Estimated by a model fitted to DFT

We ran ML-predicted r2SCAN on carbon-vacancy-assisted migration of carbon-site manganese in 3C-silicon carbide (charge state 0) and found that its migration barrier is 5.13 eV.